# Neural-network predictions for materials that may not exist

AgCd2GaSe2S2 (space group No. 8) by ML-r²SCAN+rVV10 => universal anisotropic index 1.05
La4LiTe3 (space group No. 65) by ML-r²SCAN+rVV10 => universal anisotropic index 3.0
Y3ScAl3Te6Se2 (space group No. 166) by ML-r²SCAN+rVV10 => universal anisotropic index 1.25
Sc11Ni4Al9 (space group No. 65) by ML-DFT-r2SCAN => universal anisotropic index 0.76
Pt2BiGa5 (space group No. 11) by ML-DFT-r2SCAN => universal anisotropic index 1.42
ZnTiV(AsO4)3 (space group No. 9) by ML-r²SCAN+U => universal anisotropic index 0.40
ScIn3Au12 (space group No. 14) by ML-r²SCAN+rVV10 => universal anisotropic index 1.05
Mg3Zn3In4Bi4 (space group No. 139) by ML-r²SCAN+rVV10 => universal anisotropic index 1.95
SrNi3B4O10 (space group No. 160) by ML-r²SCAN+U => universal anisotropic index 1.77
Li3Sc4Ta18Nb3Ru (space group No. 8) by ML-DFT-r2SCAN => universal anisotropic index 0.38
CaYMg17 (space group No. 160) by ML-DFT-r2SCAN => universal anisotropic index 0.063
Ca2PtSi2 (space group No. 82) by ML-DFT-r2SCAN => universal anisotropic index 0.276
La5Fe4Co6Sn5P5 (space group No. 139) by ML-DFT-r2SCAN => universal anisotropic index 0.30
La2Ga9Co2Ni13Ru2 (space group No. 166) by ML-DFT-r2SCAN => universal anisotropic index 0.59
Nb5ZnAs3 (space group No. 193) by ML-DFT-r2SCAN => universal anisotropic index 0.108
BaNSb (space group No. 198) by ML-r²SCAN+rVV10 => universal anisotropic index 0.48
Tm3Lu9TiAl28Cr2 (space group P63mc) by ML-DFT-r2SCAN => universal anisotropic index 0.041
Rb9Ba6In8Sb8As7 (space group No. 186) by ML-r²SCAN+rVV10 => universal anisotropic index 0.144
CuSb5H12C12N4 (space group P-1) by ML-r²SCAN+rVV10 => universal anisotropic index 5.1
Ag2Au7 (space group No. 162) by ML-DFT-r2SCAN => universal anisotropic index 0.89
YSc3V4O16 (space group No. 21) by ML-DFT-r2SCAN => universal anisotropic index 1.45
BaGaFeMoCl2F8 (space group No. 14) by ML-r²SCAN+U => universal anisotropic index 0.75
BaCo2V2O8 (space group I41cd) by ML-r²SCAN+U => universal anisotropic index 0.105
Sr7CaZr3Sc6 (space group No. 5) by ML-DFT-r2SCAN => universal anisotropic index 0.79
Ga2Sr6Nb2O9(PO4)2 (space group No. 164) by ML-DFT-r2SCAN => universal anisotropic index 0.194
Ag2Mg(NO3)4 (space group P-1) by ML-DFT-r2SCAN => universal anisotropic index 2.30
SnTi3O8 (space group No. 2) by ML-DFT-r2SCAN => universal anisotropic index 0.75
VPtAl (space group No. 216) by ML-DFT-r2SCAN => universal anisotropic index 0.51
HfAg2ZnAl4 (space group No. 139) by ML-DFT-r2SCAN => universal anisotropic index 0.32
Mg5Y5Al2 (space group No. 12) by ML-DFT-r2SCAN => universal anisotropic index 1.50
Sn4As3Sb (space group P4/mmm) by ML-DFT-r2SCAN => universal anisotropic index 1.17
YAu8Cu4 (space group I4/mmm) by ML-DFT-r2SCAN => universal anisotropic index 0.78